Approximate values: calculated results with some random noise added.

With approximate hybrid DFT (HSE06), the transition level below conduction band (+3/+2) for the N–C complex (N_i–C_Ga) in GaN is 2.60 eV.
Evaluating the transition level below conduction band (0/-2) for La on Hf's site next to N on O's site in monoclinic HfO2 (P21/c) (remark: La_Hf–N_O(0) has rearranged away from the named sites; the host may rearrange around La_Hf–N_O(0)) with approximate hybrid DFT (HSE06) gives about 3.89 eV.
If approximate hybrid DFT (HSE06) is used for the vacancy–Mg complex (V_Sc–Mg_Sc) in cubic Sc2O3, the resulting transition level below conduction band (0/-1) is about 3.82 eV.
The approximate hybrid DFT (HSE06) data give the transition level below conduction band (-1/-2) for the Na–Na complex (Na_Mg–Na_Mg) in MgO as about 5.73 eV.
System: a vacancy of Be next to a vacancy of Be in wurtzite BeO (P63mc) (remark: v_Be–v_Be(-3) may not be converged; v_Be–v_Be can rearrange into a lower defect); functional: approximate hybrid DFT (HSE06); transition level below conduction band (-2/-3): 7.00 eV.
According to approximate hybrid DFT (HSE06), the transition level below conduction band (0/-1) for the Sc–O complex (Sc_Al–O_N) in AlN equals about 0.63 eV.
For the vacancy–N complex (V_Al–N_O) in corundum (Al2O3) (remark: N_O–v_Al can rearrange into a lower defect), we find the approximate hybrid DFT (HSE06) transition level below conduction band (-1/-3) to be 5.43 eV.
If you need the transition level below conduction band (-4/-5) for the Ta–Sc complex (Ta_Hf–Sc_Hf) in ferroelectric orthorhombic HfO2 (remark: some electrons of Sc_Hf–Ta_Hf(-4) may be the host's own; some electrons of Sc_Hf–Ta_Hf(-5) may be the host's own; Sc_Hf–Ta_Hf(-5) may not be converged), approximate hybrid DFT (HSE06) gives about 0.17 eV.
With the approximate hybrid DFT (HSE06) functional, the transition level below conduction band (+4/+3) for the Si–N complex (Si_Hf–N_O) in polar orthorhombic HfO2 (Pca21) (remark: N_O–Si_Hf(+4) has rearranged away from the named sites) works out to about 4.2 eV.
The approximate hybrid DFT (HSE06) prediction for the transition level below conduction band (0/-1) of the vacancy–Nb complex (V_O–Nb_Zr) in baddeleyite (ZrO2) is 0.36 eV.
Property: transition level below conduction band (-1/-2); system: the H–vacancy complex (H_i–V_In) in InGaZnO4 (P2/m, ordered mixed crystal); approximate hybrid DFT (HSE06) value: 1.73 eV.
With approximate PBE0, the transition level below conduction band (-2/-3) for the vacancy–B complex (V_N–B_N) in h-BN (P63/mmc) (remark: B_N–v_N(-2) has rearranged away from the named sites; B_N–v_N(-3) has rearranged away from the named sites; B_N–v_N(-3) may not be converged; at or just beyond a band edge in HSE06) is about 0.52 eV.
[approximate hybrid DFT (HSE06)] The transition level below conduction band (-1/-2) for the Ta–Ca complex (Ta_Zr–Ca_Zr) in monoclinic ZrO2 is 0.49 eV.
